La₃Mg₆Ga₈AgIr₃ (I-4, No. 82) / ML-DFT-r2SCAN / maximum Drude plasma frequency 3.09 eV
RhCu₂MgB (P4/mmm, No. 123) / ML-DFT-r2SCAN / maximum Drude plasma frequency 4.31 eV
CaScCu₁₈Si₈ (P4mm, No. 99) / ML-DFT-r2SCAN / maximum Drude plasma frequency 4.48 eV
Nb₅Al (Cmmm, No. 65) / ML-DFT-r2SCAN / maximum Drude plasma frequency 5.10 eV
Sr₄Cu₂Au₃ (C2/m, No. 12) / ML-DFT-r2SCAN / maximum Drude plasma frequency 3.77 eV
Ta₅Mn₄P₄ (I4/m, No. 87) / ML-DFT-r2SCAN / maximum Drude plasma frequency 2.30 eV
Al₆Co₁₅Pt₂₈Rh₃ (P4/mmm, No. 123) / ML-DFT-r2SCAN / maximum Drude plasma frequency 4.67 eV
LaFeNiSi₂ (I-4m2, No. 119) / ML-DFT-r2SCAN / maximum Drude plasma frequency 2.87 eV
CaFe₄Pt₂ (P4₂/mnm, No. 136) / ML-DFT-r2SCAN / maximum Drude plasma frequency 4.30 eV
Sc₃Au₂Y₂ (Cmmm, No. 65) / ML-DFT-r2SCAN / maximum Drude plasma frequency 3.40 eV
Ni₂MgIr₃ (Cmmm, No. 65) / ML-DFT-r2SCAN / maximum Drude plasma frequency 5.39 eV
HfV₂Fe₉ (R-3m, No. 166) / ML-DFT-r2SCAN / maximum Drude plasma frequency 3.04 eV
SrBi2 (Cmcm) / ML-r²SCAN+rVV10 / maximum Drude plasma frequency 5.46 eV
CaTiIr₂ (P4/mmm, No. 123) / ML-DFT-r2SCAN / maximum Drude plasma frequency 5.58 eV
LaRuNi6 (Cmcm) / ML-DFT-r2SCAN / maximum Drude plasma frequency 3.61 eV
Ba₃FeIn₃ (C2/m, No. 12) / ML-DFT-r2SCAN / maximum Drude plasma frequency 2.47 eV